Estimated by a model fitted to DFT

When interstitial Ge atoms in the 0 charge state in zinc-blende InP is calculated with ML-estimated HSE06, the rate-limiting migration barrier is 0.88 eV. We ran ML-estimated r2SCAN on the 0 state of interstitial Ti in ZnS [F-43m] (zinc-blende) and found that its migration barrier is 1.18 eV.